Calculated results with some random noise added

{"formula": "monoclinic HfO2", "case": "W on Hf's site next to interstitial H", "xc": "approximate HSE06", "remark": "some electrons of W_Hf–H_i(-2) may be the host's own; some electrons of W_Hf–H_i(-3) may be the host's own", "ε(-2/-3) − E_V [eV]": 5.77}